# Approximate values from a learned model for known or invented materials (not calculations)

Zn0.8125Cd0.1875S0.0625Se0.9375–GaAs1−xSbx (x = 0.3125) heterointerface, (001) orientation, at the in-plane lattice constant of Zn0.375Cd0.25Mg0.375Se
functional: ML-HSE06 with spin–orbit coupling
remark: this method failed a lab check
hole barrier from the first layer into the second: -1.2 eV

In0.4375Al0.5625As0.875P0.125–InxAl1−xSb (x = 0.375) heterointerface, (110) orientation, at the in-plane lattice constant of InP
functional: ML-HSE06 with spin–orbit coupling
remark: this method failed a lab check
hole barrier from the first layer into the second: -1.1 eV

In0.0625Al0.6875Ga0.25As–AlAs1−xPx (x = 0.25) heterointerface, (110) orientation, at the in-plane lattice constant of InP
functional: ML-HSE06 with spin–orbit coupling
remark: this method failed a lab check
hole barrier from the first layer into the second: 0.2 eV

In0.8125Al0.1875P0.875Sb0.125–Zn0.1875Cd0.6875Mg0.125S0.8125Se0.1875 heterointerface, (001) orientation, at the in-plane lattice constant of InP
functional: ML-HSE06 with spin–orbit coupling
remark: this method failed a lab check
hole barrier from the first layer into the second: 1.1 eV

In0.4375Ga0.5625As0.6875P0.3125–InxGa1−xP (x = 0.375) heterointerface, (001) orientation, at the in-plane lattice constant of Al0.5625Ga0.4375P
functional: ML-HSE06 with spin–orbit coupling
remark: this method failed a lab check
hole barrier from the first layer into the second: 0.5 eV

Al0.5625Ga0.4375As0.75P0.25–Al0.1875Ga0.8125As0.9375Sb0.0625 heterointerface, (001) orientation, at the in-plane lattice constant of GaSb
functional: ML-HSE06 with spin–orbit coupling
remark: this method failed a lab check
hole barrier from the first layer into the second: -0.3 eV

InxGa1−xSb (x = 0.0625)–InAs1−xPx (x = 0.125) heterointerface, (110) orientation, at the in-plane lattice constant of InAs
functional: ML-HSE06 with spin–orbit coupling
remark: this method failed a lab check
hole barrier from the first layer into the second: 0.7 eV

AlxGa1−xSb (x = 0.6875)–CdxMg1−xTe (x = 0.8125) heterointerface, (001) orientation, at the in-plane lattice constant of In0.8125Al0.1875As
functional: ML-HSE06 with spin–orbit coupling
remark: this method failed a lab check
hole barrier from the first layer into the second: 0.5 eV

AlP1−xSbx (x = 0.25)–Zn0.4375Cd0.3125Mg0.25S0.125Se0.875 heterointerface, (001) orientation, at the in-plane lattice constant of GaAs
functional: ML-HSE06 with spin–orbit coupling
remark: this method failed a lab check
hole barrier from the first layer into the second: 0.9 eV

GaSb/Al0.625Ga0.375Sb on Al0.125Ga0.875Sb(001)
functional: ML-HSE06 with spin–orbit coupling
remark: this method failed a lab check
hole barrier from the first layer into the second: 0.3 eV

Al0.875Ga0.125As0.5625P0.4375/Si0.96875Ge0.03125 on Ge(110)
functional: ML-HSE06 with spin–orbit coupling
remark: this method failed a lab check
hole barrier from the first layer into the second: -0.6 eV

GaAs/In0.25Al0.625Ga0.125As0.1875P0.8125 on In0.25Ga0.75As(001)
functional: ML-HSE06 with spin–orbit coupling
remark: this method failed a lab check
hole barrier from the first layer into the second: 0.6 eV

InxGa1−xAs (x = 0.875)–In0.375Al0.5625Ga0.0625As heterointerface, (001) orientation, at the in-plane lattice constant of GaSb
functional: ML-HSE06 with spin–orbit coupling
remark: this method failed a lab check
hole barrier from the first layer into the second: 0.1 eV

GaAs–InxGa1−xAs (x = 0.3125) heterointerface, (001) orientation, at the in-plane lattice constant of InP
functional: ML-HSE06 with spin–orbit coupling
remark: this method failed a lab check
hole barrier from the first layer into the second: 0.1 eV

MgS–Al0.625Ga0.375As0.625P0.375 heterointerface, (001) orientation, at the in-plane lattice constant of GaAs0.875P0.125
functional: ML-HSE06 with spin–orbit coupling
remark: this method failed a lab check
hole barrier from the first layer into the second: -2.2 eV

Si–In0.4375Al0.125Ga0.4375P heterointerface, (001) orientation, at the in-plane lattice constant of Si0.25Ge0.75
functional: ML-HSE06 with spin–orbit coupling
remark: this method failed a lab check
hole barrier from the first layer into the second: 0.3 eV